compound	symmetry	functional	result
yttrium magnesium boride (YMg2B6)	P6/mmm	ML-r2SCAN	bare plasma frequency ωpl 5.0 eV
Mo4P3Te2	P6_3/mmc	ML-r2SCAN+rVV10	bare plasma frequency ωpl 2.5 eV
Ca5MgIn4	P4/mmm	ML-r2SCAN	bare plasma frequency ωpl 5.4 eV
calcium palladium bismuth antimonide (Ca2Pd6BiSb)	C2/m	ML-r2SCAN	bare plasma frequency ωpl 3.4 eV
Sr-Ag-Al compound Sr2AgAl7	P4mm	ML-r2SCAN	bare plasma frequency ωpl 4.0 eV
Mg-W-Pt compound MgWPt6	P4/mmm	ML-r2SCAN	bare plasma frequency ωpl 2.6 eV
barium niobium gallium silicide (BaNb2GaSi)	P4/nmm	ML-r2SCAN	bare plasma frequency ωpl 3.3 eV
Sr2CaSi3Ir3Pt6	Pmmm	ML-r2SCAN	bare plasma frequency ωpl 3.6 eV
Hf-Zr compound Hf4Zr5	I4/mmm	ML-r2SCAN	bare plasma frequency ωpl 4.9 eV
strontium vanadium iron oxide (Sr3V2FeO9)	P-3m1	ML-r2SCAN	bare plasma frequency ωpl 1.6 eV
Sc-Ru-Rh compound Sc4RuRh	P4/mmm	ML-r2SCAN	bare plasma frequency ωpl 2.9 eV
Sc3Cu8AgRhAu2	C2/m	ML-r2SCAN	bare plasma frequency ωpl 3.8 eV
Sr-Ni-Ga-Sn compound Sr2Ni4Ga3Sn	P-4m2	ML-r2SCAN	bare plasma frequency ωpl 4.2 eV
LaNbNi2Si2	P-6m2	ML-r2SCAN	bare plasma frequency ωpl 2.7 eV
zirconium tantalum nitride (ZrTa3N4)	Pm-3m	ML-r2SCAN, from the Fermi surface	average Drude plasma frequency 9.7 eV
V-Fe compound VFe5	P4/mmm	ML-r2SCAN	bare plasma frequency ωpl 4.5 eV
Ba3Ag2N	C2/c	ML-r2SCAN	bare plasma frequency ωpl 1.7 eV
YPu3Sb2F2	P3m1	ML-r2SCAN	bare plasma frequency ωpl 0.8 eV
Ti-V-Cr compound Ti2V3Cr	R-3m	ML-r2SCAN	bare plasma frequency ωpl 3.4 eV
Sr4Au3In	Pmm2	ML-r2SCAN	bare plasma frequency ωpl 3.4 eV
Np-Pd-Pb compound NpPdPb	P6_3/mmc	ML-r2SCAN	bare plasma frequency ωpl 2.8 eV
Fe-Cu-Sn compound Fe7CuSn4	I4/mmm	ML-r2SCAN	bare plasma frequency ωpl 4.5 eV
lanthanum zirconium antimonide (LaZrSb)	P4/nmm	ML-r2SCAN	bare plasma frequency ωpl 3.0 eV
Y-Al compound Y4Al	I4/m	ML-r2SCAN	bare plasma frequency ωpl 2.4 eV
AuCSb	Pna2_1	ML-r2SCAN+rVV10	bare plasma frequency ωpl 2.2 eV
Co-Ni-Pt compound CoNi2Pt5	I4/mmm	ML-r2SCAN	bare plasma frequency ωpl 5.5 eV
Zr3Ti9Nb3Al4Rh2	P-1	ML-r2SCAN	bare plasma frequency ωpl 1.9 eV
Sr-Pt-Au compound Sr6PtAu2	P2_1/c	ML-r2SCAN	bare plasma frequency ωpl 1.9 eV
yttrium zirconium nitride (YZr4N6)	C2/m	ML-r2SCAN+rVV10	bare plasma frequency ωpl 3.2 eV
Zr-Rh-Al compound Zr6RhAl2	P-62m	ML-r2SCAN	bare plasma frequency ωpl 3.6 eV
Co6SiP2	P-62m	ML-r2SCAN+rVV10	bare plasma frequency ωpl 1.9 eV
niobium zinc carbide (Nb3ZnC)	Cmcm	ML-r2SCAN	bare plasma frequency ωpl 3.2 eV